Machine-learning estimates, not calculations

1. TaN(11-20) (P-62m) deposited on tetragonal BaTiO3(100): ML-predicted r2SCAN+rVV10 (remark: this method failed a lab check: work of separation) work of separation per unit area 0.89 J m-2
2. VH2(111) deposited on Au(111): ML-predicted r2SCAN+rVV10 work of separation per unit area 2.23 J m-2